Task: estimate the ML-DFT (r2SCAN) result for Zn₄SrGa₃ (Pmmm, #47).
Answer: lowest of the three principal unscreened plasma energies 4.39 eV

Task: estimate the ML-DFT (r2SCAN) result for KSnS2 (P63/mmc).
Answer: lowest of the three principal unscreened plasma energies 1.36 eV

Task: estimate the ML-DFT (r2SCAN) result for AuPt₆Ga (P4/mmm, #123).
Answer: lowest of the three principal unscreened plasma energies 5.46 eV

Q: What does ML-DFT (r2SCAN) give for Rh₂TaMg (P4/mmm, #123)?
A: The lowest of the three principal unscreened plasma energies is 3.91 eV.

Task: estimate the ML-r2SCAN+rVV10 result for V3Co3Ir2S16 (P-3m1).
Answer: lowest of the three principal unscreened plasma energies 0.99 eV

Q: What does ML-DFT (r2SCAN) give for CeBe₆Zn₃Si₃Ge₃Rh₁₂ (Amm2, #38)?
A: The lowest of the three principal unscreened plasma energies is 2.00 eV.

Task: estimate the ML-r2SCAN+rVV10 result for La₅Te₄I (I4/m, #87).
Answer: lowest of the three principal unscreened plasma energies 4.11 eV

Q: What does ML-r2SCAN+rVV10 give for Ti₄PdTe₈ (R3, #146)?
A: The lowest of the three principal unscreened plasma energies is 1.32 eV.

Q: What does ML-DFT (r2SCAN) give for Cu₁₅In₅Sc₄Tm₁₆ (R3m, #160)?
A: The lowest of the three principal unscreened plasma energies is 1.54 eV.

Task: estimate the ML-DFT (r2SCAN) result for Y3La3PdRh2 (P-62m).
Answer: lowest of the three principal unscreened plasma energies 2.05 eV

Q: What does ML-DFT (r2SCAN) give for Y2ScGa6P4Rh14 (I4/mmm)?
A: The lowest of the three principal unscreened plasma energies is 2.09 eV.

Q: What does ML-DFT (r2SCAN) give for GaAuPd₄P (C2/m, #12)?
A: The lowest of the three principal unscreened plasma energies is 3.90 eV.